# Approximate values from a learned model

[ML-r²SCAN and PBEsol+U] CsRbIn₂S₄ (space group C2/c): ε∞ = 4.3
[ML-DFT-r2SCAN] SrScAlTiO₆ (space group P4̄2m): ion-clamped dielectric constant (r²SCAN) = 4.4
[ML-DFT-r2SCAN] LiPaO3 (space group Pm-3m): ion-clamped dielectric constant (r²SCAN) = 4.5
[ML-DFT-HSE06] InGeTaO₆ (space group P312): ε∞ = 4.1
[ML-r²SCAN and r²SCAN+rVV10] CdH6PdC4O9 (space group C2): ε∞ = 2.8
[ML-r²SCAN+U and HSE06] Ga2TiF8 (space group C2/m): ε∞ = 2.7
[ML-DFT-HSE06] Hf₂Ag₄SF₂₂ (space group C2/c): ε∞ = 2.8
[ML-DFT-r2SCAN] Na₃InTe₃ (space group P2₁/c): ion-clamped dielectric constant (r²SCAN) = 5.2
[ML-DFT-HSE06] ScNbO₄ (space group C2/m): ε∞ = 4.0
[ML-DFT-r2SCAN] LuPO₄ (space group I4̄): ion-clamped dielectric constant (r²SCAN) = 2.5
[ML-r²SCAN+U and HSE06] CaMn(HfO3)2 (space group R-3): ε∞ = 3.7
[ML-DFT-r2SCAN] Ca2(PO3)(OH)3 (space group P-62m): ε∞ = 2.7
[ML-DFT-r2SCAN] Zn₂VSbO₆ (space group R3): ε∞ = 5.1
[ML-r²SCAN0] NiZrO₃ (space group Pbcn): ε∞ = 4.3
[ML-DFT-HSE06] NaMn₂VF₈ (space group Cmmm): ε∞ = 2.2
[ML-DFT-HSE06] Fr₂AgMoF₆ (space group Fm3̄m): ε∞ = 2.6